A fitted model's guesses for materials that may not exist:

formula; space group; method; plasma energy ħω_p [eV]
Bi2Se4Y3; Immm; ML-r2SCAN+rVV10; 3.79
Au2BaGeIn; C2/m; ML-r2SCAN; 3.87
As4InTi; F-43m; ML-r2SCAN; 3.27
In2NiPd2Sc3; P4/mmm; ML-r2SCAN; 4.34